Machine-learning estimates, not calculations

monoclinic ZrO$_2$ (space group P2$_1$/c), complex of a Zr-site vacancy and Na in an interstitial position
functional: estimated HSE06
binding energy E$_b$ (positive = bound) for $\mathrm{V_{Zr}}^{×}$ + $\mathrm{Na_{i}}^{•}$ → ($\mathrm{V_{Zr}}$-$\mathrm{Na_{i}}$)$^{•}$: 1.68 eV

θ-Al2O3 (space group C2/m), C on Al's site next to Si on O's site
functional: ML-HSE06
binding energy E$_b$ (positive = bound) for $\mathrm{C_{Al}}^{•}$ + $\mathrm{Si_{O}}^{••••}$ → ($\mathrm{C_{Al}}$-$\mathrm{Si_{O}}$)$^{•••••}$: 1.34 eV